Learned estimates of DFT results for known or invented materials (not first-principles results).

formula & symmetry & system & functional & remark & result \\
\hline
a-SiO$_{2}$/a-HfO$_{2}$ heterostructure with a ternary oxide interlayer of 50 cation% Mg and 50 cation% Ho & - & - & ML-r2SCAN meta-GGA & a learned potential made the glass; this method failed a lab check; the HfO2 is largely crystalline & threshold voltage shift -0.335 V \\
F in Al at 450 K & - & - & ML-r2SCAN meta-GGA & - & grain-boundary segregation free energy ΔG$_{seg}$ -0.78 eV \\
RbH(100) covered by La$_{2}$O$_{2}$S(0001) & - & - & ML-r2SCAN+rVV10 with HSE06 band edges & - & band offset VBM(La$_{2}$O$_{2}$S) − VBM(RbH) -0.24 eV \\
P-4m2 CdZnTe2(112) [zincblende (110)] on Fm-3m Cu(100), fit 2 & - & - & ML-r2SCAN+rVV10 & this method failed a lab check & separation work 1.42 J m⁻² \\
P in Rh at 850 K & - & - & ML-r2SCAN meta-GGA & - & grain-boundary segregation free energy ΔG$_{seg}$ -1.45 eV \\
La$_{2}$BN$_{3}$ & #14 & - & ML-r2SCAN meta-GGA & - & incompressibility 124 GPa \\
NbC(100)/1L ZrS$_{2}$ contact & - & - & ML-r2SCAN+rVV10 & - & energy per unit area to separate the interface into unrelaxed slabs 1.06 J m⁻² \\
Fm-3m K2O(111) on Fm-3m Na2S(110), fit 2 & - & - & ML-r2SCAN+rVV10 with HSE06 band edges & - & band offset VBM(K$_{2}$O) − VBM(Na$_{2}$S) 1.49 eV \\
ordered CdSn$_{0.8}$Ge$_{0.2}$P$_{2}$ & #82 & P vacancy & ML-DD-RSH-CAM & further charges may be stable & acceptor level (0/-1) above E$_{v}$ 0.87 eV \\
Ba$_{7}$In$_{2}$Pd$_{2}$Se$_{5}$S$_{5}$ (110) & #105 & - & ML-r2SCAN+rVV10 & - & γ$_{surf}$ 0.68 J m⁻² \\
melt-quenched amorphous Al$_{5}$B$_{14}$Cu$_{27}$Fe$_{54}$ & - & - & ML-r2SCAN meta-GGA & a learned potential made the glass & mass density 7.48 g/cm^3 \\
BaY$_{2}$O$_{4}$ & #58 & - & ML-r2SCAN, quasi-harmonic to first order & - & direction-averaged linear expansion coefficient α$_{L}$(300 K) computed with the r2SCAN functional 9.8 ×10⁻⁶ K⁻¹ \\